Surrogate-model predictions for known or invented materials

Cu6HfWSe8 (space group F-43m); ML-r²SCAN; ε_ion: 0.37
B10H6BaN4O4 (space group I41/amd); ML-r2SCAN and r2SCAN+rVV10; ε_ion: 1.6
BaSiSeSO (space group P-1); ML-r²SCAN; ε_ion: 5
SiAlSe (space group Pnna); ML-r2SCAN and r2SCAN+rVV10; ε_ion: 1.6
Na2RuCl4 (space group Pbam); ML-r2SCAN+U and HSE06; ε_ion: 2.9
Na3CoO3 (space group P-1); ML-r2SCAN+U and HSE06; ε_ion: 4.2
Ra2BiInO5 (space group Cmc21); ML-r²SCAN; ε_ion: 22
K2SiSe3 (space group P-1); ML-r2SCAN and r2SCAN+rVV10; ε_ion: 3.2